Surrogate-model predictions

ML-estimated HSE06 run on monoclinic HfO2, Li_Hf-W_Hf complex (remark: shallow levels aren't counted) finished: +2/+1 ionization level above the VBM = 0.7 eV
ML-predicted HSE06 run on 3C-SiC, Au on C's site next to interstitial C finished: pair binding energy at total charge 0 = 3.17 eV